| Formula | Theory | Intergranular segregation free energy [eV] |
|---|---|---|
| hafnium in nickel at 550 K | ML-r²SCAN | -0.9 |
| strontium in palladium at 500 K | ML-r²SCAN | -1.1 |
| antimony in gold at 550 K | ML-r²SCAN | -0.4 |
| mercury in aluminum at 450 K | ML-r²SCAN | -0.4 |
| manganese in nickel at 700 K | ML-r²SCAN | -0.2 |
| F in Pd at 650 K | ML-r²SCAN | -0.7 |
| iridium in palladium at 500 K | ML-r²SCAN | -0.1 |
| Be in Al at 450 K | ML-r²SCAN | -0.4 |
| mercury in aluminum at 650 K | ML-r²SCAN | -0.4 |
| bismuth in nickel at 600 K | ML-r²SCAN | -1.2 |
| zirconium in silver at 400 K | ML-r²SCAN | -0.2 |
| Au in Cu at 900 K | ML-r²SCAN | -0.3 |